Estimates, from a fitted model

Columns: ML-estimated enthalpy of formation [eV/atom]; ML-estimated heat conductivity [W m⁻¹ K⁻¹]; ML-estimated Debye θ [K]; ML-estimated rigidity modulus [gigapascals]
K2GeH6 -0.13, 1.9, 305, 11
CoPd2 -0.04, 80, 333, 64
Ti2Rh -0.55, 22, 362, 48
CsYO2 -2.98, 2.4, 338, 47
CsMn3I7 -0.94, 0.60, 110, 6.2
Ag3SbSe3 -0.18, 0.26, 116, 6.8
SiSb2 -0.01, 13, 245, 28
InSeCl (P6_3mc) -0.95, 1.7, 171, 12
CaGe0.55S3.45 -1.15, 1.6, 298, 19
In4SiO4 -1.67, 2.3, 270, 27
Ca3Lu4O9 -3.63, 2.7, 401, 67
CsSe3 -0.61, 0.61, 129, 6.9
Co2TiTl0.3Ga0.7 -0.44, 22, 408, 80
LaFe2 0.00, 8, 223, 25
YbIn2 -0.50, 10, 209, 30
Ag2C2Se3O10 -0.87, 1.0, 225, 13